Predictions of a model fitted to DFT for possibly hypothetical materials (not first-principles results)

KOsOCCl5 (P21/m) was studied in ML-HSE06, where its estimated band gap equals 2.91 eV.
CsPb2SbO4 (P4mm) was studied in ML-HSE06, where its estimated band gap equals 1.72 eV.
Sr4ScNbO8 (P2_1/c) was studied in ML-HSE06, where its estimated band gap equals 4.46 eV.
Within ML-HSE06, SrHf2Zr3Tc4N7 (C2/m) is found to have an estimated band gap of 0.00 eV.